{"formula": "Ba1 Mg1 Te2", "sg": "R-3m, no. 166", "xc": "ML-r²SCAN+rVV10", "remark": "without LO-TO splitting", "highest phonon wavenumber at q = 0 (without LO–TO splitting) [cm⁻¹]": 203}
{"formula": "Co4 In1 O8", "sg": "Cm, no. 8", "xc": "ML-r²SCAN", "remark": "without LO-TO splitting", "highest phonon wavenumber at q = 0 (without LO–TO splitting) [cm⁻¹]": 690}
{"formula": "Br3 Li7 O2", "sg": "I4/mmm, no. 139", "xc": "ML-r²SCAN", "remark": "without LO-TO splitting", "highest phonon wavenumber at q = 0 (without LO–TO splitting) [cm⁻¹]": 572}
{"formula": "Cs4Co3F10", "sg": "P-1", "xc": "ML-r²SCAN+U", "remark": "without LO-TO splitting", "highest phonon wavenumber at q = 0 (without LO–TO splitting) [cm⁻¹]": 466}